{"formula": "tetragonal Ba3LiGe4Sb3Rh7", "sg": "No. 140", "xc": "ML-r2SCAN+rVV10", "magnetic moment [μB/atom]": 0.000}